# Values estimated by a neural network for possibly hypothetical materials

With ML-r²SCAN with hybrid band edges, we obtain for amorphous CaO on 3C-SiC (remark: a learned potential made the glass; this method failed a lab check) an electron barrier of 2.07 eV.
With ML-r²SCAN+rVV10, we obtain for Tl$_2$ThO$_3$ [Pnma] a bulk modulus of 39.5 GPa.
Calculations on a missing oxygen atom in Ba$_4$Nb$_2$O$_9$ [P6$_3$/m] with ML-r²SCAN with HSE06 band edges (remark: further charges may be stable) yield a transition level above valence band (0/-1) of 4.48 eV.
With ML-r²SCAN with HSE06's shift, we obtain for glassy Y$_{0.12}$Ge$_{0.14}$Sb$_{0.29}$Te$_{0.45}$ (remark: a learned potential made the glass; this method failed a lab check) a predicted Tauc gap of 0.68 eV.
Calculations on a neutral missing germanium atom in BaIn$_{10}$Ge$_4$ [F-43m] (Ge-rich) with ML-r2SCAN meta-GGA yield a formation energy of 0.48 eV.
Calculations on ZnHf6N4 [Cmcm] with ML-r2SCAN meta-GGA yield a predicted band gap of 0.00 eV.
With ML-r²SCAN+rVV10, we obtain for La$_3$In$_3$FePt$_4$ [Cm] a predicted band gap of 0.00 eV.
Calculations on a neutral missing germanium atom in NaCa$_3$Mn$_4$HGe$_8$O$_{23}$ [P1] (Ge-rich) with ML-r²SCAN+U yield a formation energy of 1.86 eV.